Surrogate-model predictions

Calculations on TiO2(101) [I41/amd] covered by cubic CaF2(111) with ML-estimated r²SCAN+rVV10 yield a work of separation of 0.72 J/m².
Calculations on cubic CdTe(110) covered by cubic HfW2(110) with ML-estimated r²SCAN+rVV10 (remark: this method failed a lab check: work of separation) yield a work of separation of 2.15 J/m².